Rough figures, taken from calculations and perturbed at random.

When the Si0.75Ge0.25/Si(110) heterostructure with an interfacial Ge or Si atom replaced by Sn (areal density 1.19 × 10¹⁴ cm⁻²) (remark: the alloy is an ordered stand-in) is treated with approximate hybrid DFT (HSE06), the segregation energy E_seg from the Si0.75Ge0.25 interior is about -0.04 eV.
With exchange and correlation described by approximate DFT (r2SCAN), the solute segregation energy ΔE_seg referenced to a bulk-like site in Si for Cu as an interstitial at the interface of Ge on Si(001) (1.69×10¹⁴ per cm²) (remark: another sort of site lies lower) is 0.05 eV.
The segregation energy E_seg from the In0.5Ga0.5P interior for the Be-for-Ga or Be-for-In substitution at the heterointerface of In0.5Ga0.5P on (001)-oriented GaAs (areal density 1.56 × 10¹⁴ cm⁻²), according to approximate hybrid DFT (HSE06), is -0.24 eV.
The approximate hybrid DFT (HSE06) segregation energy E_seg from the GaAs interior for tellurium substituted for arsenic at the interface of In0.25Ga0.75As grown on GaAs(001) (areal density 1.56 × 10¹⁴ cm⁻²) is about -0.1 eV.
For Sn substituting for Al, Ga or In at the In0.5Al0.5As/In0.5Ga0.5As(001) interface (areal density 1.44 × 10¹⁴ cm⁻²), the segregation energy E_seg from the In0.5Al0.5As interior at the approximate DFT (r2SCAN) level of theory is about -0.07 eV.
Within the approximate hybrid DFT (HSE06) approximation, the solute segregation energy ΔE_seg referenced to a bulk-like site in Si for interstitial Na at the Si/Si0.75Ge0.25(001) interface (areal density 1.66 × 10¹⁴ cm⁻²) (remark: the alloy is an ordered stand-in) takes the value about -0.16 eV.
Next is GaAs on Ge(001) with C incorporated on Ge sites at the interface (areal density 1.55 × 10¹⁴ cm⁻²), where approximate DFT (r2SCAN) puts the solute segregation energy ΔE_seg referenced to a bulk-like site in Ge at -0.3 eV.
When Ga in place of Ge or Si at the interface of Si0.5Ge0.5 on Ge(001) (1.55×10¹⁴ per cm²) (remark: the alloy is an ordered stand-in) is treated with approximate DFT (r2SCAN), the solute segregation energy ΔE_seg referenced to a bulk-like site in Ge is 0.0 eV.
Using approximate DFT (r2SCAN), we find that the segregation energy E_seg from the GaAs interior for the Mg-for-Al or Mg-for-Ga substitution at the heterointerface of Al0.25Ga0.75As on (001)-oriented GaAs (areal density 1.56 × 10¹⁴ cm⁻²) is 0.01 eV.
This section concerns Pb in place of Ge or Si at the interface of Si0.75Ge0.25 on Si(110) (1.19×10¹⁴ per cm²) (remark: the alloy is an ordered stand-in), whose solute segregation energy ΔE_seg referenced to a bulk-like site in Si in approximate DFT (r2SCAN) is -0.05 eV.
With the approximate DFT (r2SCAN) functional, the segregation energy E_seg from the Si0.5Ge0.5 interior for Tl in place of Ge or Si at the interface of Si0.5Ge0.5 on Si(001) (1.69×10¹⁴ per cm²) (remark: the alloy is an ordered stand-in) works out to about 0.05 eV.
We report the approximate DFT (r2SCAN) segregation energy E_seg from the GaN interior for sulfur substituted for nitrogen at the interface of Al0.25Ga0.75N grown on GaN(0001) (areal density 2.85 × 10¹⁴ cm⁻²) as 0.0 eV.
Within approximate hybrid DFT (HSE06), the segregation energy E_seg from the Si0.75Ge0.25 interior for the Si0.75Ge0.25/Si(001) heterostructure with an interfacial Ge or Si atom replaced by Mg (areal density 1.69 × 10¹⁴ cm⁻²) (remark: the alloy is an ordered stand-in) comes to 0.09 eV.
Within the approximate DFT (r2SCAN) approximation, the segregation energy E_seg from the Si0.25Ge0.75 interior for the Ge/Si0.25Ge0.75(001) heterojunction with an interfacial Ge or Si atom replaced by Sn (areal density 0.79 × 10¹⁴ cm⁻²) (remark: the alloy is an ordered stand-in) takes the value 0.0 eV.
For the Si0.75Ge0.25/Si(001) heterostructure with an interfacial Ge or Si atom replaced by Al (areal density 1.69 × 10¹⁴ cm⁻²) (remark: the alloy is an ordered stand-in), the solute segregation energy ΔE_seg referenced to a bulk-like site in Si expected from approximate hybrid DFT (HSE06) is about -0.2 eV.
